# Output of a DFT surrogate (not calculations)

Y(OH)2Cl (space group Pnma)
functional: ML-r²SCAN
vibrational free energy at 600 K: 38 meV/atom